Rough figures, taken from calculations and perturbed at random.

The short answer is that the approximate HSE06 ε(0/2-) − Ev for the (F_O–Al_Hf) defect complex in ferroelectric orthorhombic HfO₂ is 6.0 eV.
Q: What is the approximate r2SCAN ε(0/2-) − Ev for the (Li_Be–B_Be) defect complex in wurtzite BeO? A: about 7.37 eV.
Approximate r2SCAN ε(7+/5+) − Ev for the (Si_Zr–N_O) defect complex in monoclinic ZrO₂ (P2₁/c, #14) (remark: the host may rearrange around N_O–Si_Zr(+7); N_O–Si_Zr(+7) may not be converged; N_O–Si_Zr(+5) can rearrange into a lower defect; N_O–Si_Zr(+5) may not be converged): about -0.50 eV.
For the ε(5+/4+) − Ev of the (S_O–Fe_Ga) defect complex in monoclinic Ga₂O₃ (remark: Fe_Ga–S_O(+5) may not be converged; Fe_Ga–S_O(+4) may not be converged; the host may rearrange around Fe_Ga–S_O(+5)), approximate HSE06 yields about 1.56 eV.
Note that the approximate r2SCAN ε(4+/3+) − Ev for the (Si_Y–Si_Y) defect complex in cubic Y₂O₃ (remark: the host may rearrange around Si_Y–Si_Y(+4)) is about -0.04 eV.
Within the approximate r2SCAN approximation, the ε(3+/+) − Ev for F on O's site next to N on O's site in alpha-quartz GeO2 (P3121) (remark: the host may rearrange around F_O–N_O(+3); F_O–N_O(+3) may not be converged; F_O–N_O(+1) has rearranged away from the named sites) takes the value about -0.40 eV.
At the approximate HSE06 level, the ε(2+/+) − Ev for the (V_P–V_Ga) defect complex in GaP is -0.36 eV.
The predicted ε(4+/3+) − Ev for Si on Y's site next to Si on Y's site in cubic Y2O3 (Ia-3) (remark: the host may rearrange around Si_Y–Si_Y(+4)), using approximate r2SCAN, is -0.5 eV.
The approximate r2SCAN number for the ε(2+/+) − Ev of Ge on Si's site next to interstitial C in 4H-SiC (P63mc) is 0.51 eV.
We report the approximate HSE06 ε(0/-) − Ev for Mo on In's site next to a vacancy of In in bixbyite In2O3 (Ia-3) (remark: at or just beyond a band edge in HSE06) as about 2.15 eV.
Within the approximate r2SCAN approximation, the ε(2+/+) − Ev for the (V_O–Hf_Al) defect complex in rhombohedral perovskite LaAlO₃ takes the value about 2.96 eV.
As for the (Sc_Al–Ga_Al) defect complex in AlN (remark: at or just beyond a band edge in HSE06), the ε(0/-) − Ev with approximate PBE0 comes out at 6.28 eV.
Applied to the (V_Sc–V_O) defect complex in C-type Sc₂O₃, approximate HSE06 gives the ε(2-/3-) − Ev as about 5.58 eV.
The short answer is that the approximate PBE0 ε(2-/4-) − Ev for the V_Hf defect in HfSiO₄ (I4₁/amd, #141) (remark: v_Hf(-4) may not be converged) is about 2.55 eV.
At the approximate r2SCAN level, the ε(0/2-) − Ev for the (Hᵢ–Hᵢ) defect complex in m-ZrO₂ is 3.97 eV.
